Within ML-r2SCAN, SrSc3As3 [R-3c, rhombohedral] is found to have a ΔHf of -1.3 eV atom⁻¹.
CsSc3MoO7 [Pnnm, orthorhombic] was studied in ML-r2SCAN, where its ΔHf equals -3.1 eV atom⁻¹.